Machine-learning estimates for real and hypothetical materials (not simulated directly).

When As2 Au3 Y8 (No. 65) is calculated with ML-r2SCAN, the best-axis ρλ is 24 ×10⁻¹⁶ Ω m². We ran ML-r2SCAN on Hf7 Ir2 Te2 (No. 44) and found that its best-axis ρλ is 8 ×10⁻¹⁶ Ω m². We ran ML-r2SCAN on Cu3 Pt1 Ti2 (No. 99) and found that its best-axis ρλ is 17 ×10⁻¹⁶ Ω m². We ran ML-r2SCAN on Cu1 In5 Ru4 (No. 123) and found that its best-axis ρλ is 12 ×10⁻¹⁶ Ω m². We ran ML-r2SCAN on Ce1 Fe2 Sb2 (No. 164) and found that its best-axis ρλ is 38 ×10⁻¹⁶ Ω m². When Al1 Cr1 Mn1 W1 (No. 129) is calculated with ML-r2SCAN, the best-axis ρλ is 15 ×10⁻¹⁶ Ω m². When Mn2 Nb1 Pt3 (No. 123) is calculated with ML-r2SCAN, the best-axis ρλ is 19 ×10⁻¹⁶ Ω m². We ran ML-r2SCAN on Rh3 Si4 Y1 (No. 176) and found that its best-axis ρλ is 24 ×10⁻¹⁶ Ω m². We ran ML-r2SCAN on Al2 In1 Sr2 (No. 65) and found that its best-axis ρλ is 14 ×10⁻¹⁶ Ω m². We ran ML-r2SCAN on Hf1 Os1 P1 (No. 189) and found that its best-axis ρλ is 9 ×10⁻¹⁶ Ω m². We ran ML-r2SCAN+U on F1 Fe1 O4 P1 (No. 15) and found that its best-axis ρλ is 37 ×10⁻¹⁶ Ω m². We ran ML-r2SCAN on Na2ScZr2Se6 (P-31m) and found that its best-axis ρλ is 26 ×10⁻¹⁶ Ω m².